Al8C7Hf in R-3m, no. 166 | ML-r²SCAN | predicted band-gap energy 0.00 eV
a-Ge31Si6Te63 | ML-HSE06 (remark: a learned potential made the glass) | predicted electronic band gap ignoring tail states 1.28 eV
Ge3Ni6Y2(20-21) slab in P-62m, no. 189 | ML-r²SCAN | vacuum work function 3.94 eV
Ga3OIr2 in P-3m1 | ML-r²SCAN | predicted band-gap energy 0.00 eV
amorphous Y75Hf18Si7 oxynitride with 51% N | ML-r²SCAN (remark: a learned potential made the glass) | ε(0) 21.0
IrAlAs in F-43m | ML-r2SCAN+rVV10 | K0 163 GPa
amorphous Ni96Si4 at 2.289 g/cm³ | ML-r2SCAN+rVV10 (remark: a learned potential made the glass) | E_form 0.16 eV atom⁻¹
Al8Ge5In5Pt2 in C2/m, no. 12, neutral missing Al atom, Al-rich | ML-r²SCAN | formation energy E_f 0.57 eV
AsO4Y in I4/mmm, no. 139 | ML-HSE06 | ε_inf 3.21
Sb2Zr in P4/nmm, no. 129 | ML-r²SCAN | intraband plasma frequency 3.75 eV
a-Nb2O5-SiO2 (44.9 mol% Nb2O5, balance SiO2) | ML-r2SCAN+rVV10 (remark: a learned potential made the glass) | gravimetric density 3.40 g/cm3
Ge2KO6Sc(001) slab in C2/c, no. 15 | ML-r²SCAN | E_vac − E_VBM 6.28 eV
Al0.5625Ga0.4375N/In0.1875Ga0.8125N on GaN(10−10) | ML-HSE06 + SOC (remark: this method failed a lab check) | hole barrier from Al0.5625Ga0.4375N into In0.1875Ga0.8125N -0.51 eV
amorphous Ta2O5/ZrO2/Sc2O3-doped TiO2 (11 mol% Ta2O5, 5.8 mol% ZrO2 and 4.6 mol% Sc2O3) | ML-r2SCAN+rVV10 (remark: a learned potential made the glass) | Young's modulus 118 GPa
a-Si0.47B0.29La0.24OxNy (N/(N+O) = 0.14) | ML-r2SCAN+rVV10 (remark: a learned potential made the glass) | E_form -2.79 eV atom⁻¹
Ba3Mo2O9Y(01-12) slab in R32, no. 155, from the bulk band edges | ML-r2SCAN+U | E_vac − E_VBM 2.99 eV
amorphous Ta73Cu17Te10 oxide | ML-r2SCAN+rVV10 (remark: a learned potential made the glass) | E_form -2.68 eV atom⁻¹
a-As36Ge16Sn7Te41 | ML-r2SCAN+rVV10 (remark: a learned potential made the glass) | gravimetric density 5.37 g/cm3
a-S88Si12 | an ML model of a learned potential | specific mass 1.86 g/cm3
Ni13V17O48 in P63mc | ML-r2SCAN+U | predicted band-gap energy 0.46 eV
CaV3O6 in P1 | ML-r2SCAN+U and HSE06 | total (electronic + ionic) dielectric constant 16.8
a-Ba40Ge23P37 | ML-r2SCAN+rVV10 (remark: a learned potential made the glass) | E_form -0.83 eV atom⁻¹
B4TaZr(10-10) slab in P6/mmm, no. 191 | ML-r²SCAN | surface energy 3.03 J m⁻²
C3HfTa2 in P21/c, no. 14 | ML-r2SCAN+rVV10 | shear modulus 231 GPa
CaMg2N2(10-10) slab in P-3m1, no. 164, from the bulk band edges | ML-HSE06 | E_vac − E_VBM 3.09 eV
β-In0.25Ga1.75O3/β-Al0.75Ga1.25O3 interface on β-Al0.25In0.25Ga1.5O3(−201) | an ML model of a dielectric-dependent hybrid + SOC (remark: this method failed a lab check) | hole barrier from β-In0.25Ga1.75O3 into β-Al0.75Ga1.25O3 0.17 eV
Au3Ga4MgY2 in P-4m2, no. 115, Ga–Mg antisite pair, charge: 0 | ML-r²SCAN | ΔE for site exchange of a nearby atom pair -0.08 eV
Sn5Y2(021) slab in Pmmn, no. 59 | ML-r²SCAN | vacuum work function 4.07 eV
As2BaMg2(101) slab in I4/mmm, no. 139, from the bulk band edges | ML-r²SCAN | E_vac − E_VBM 4.02 eV
Au3BiO6 in Pmmn, no. 59 | ML-HSE06 | formation energy from the elements -0.31 eV atom⁻¹
Rb2Fe2CeO6 in C2/m | ML-r²SCAN | hole effective mass 5.2 m0
amorphous Zr72Sc19La9 oxide | ML-r2SCAN+rVV10 (remark: a learned potential made the glass) | Young's modulus 133 GPa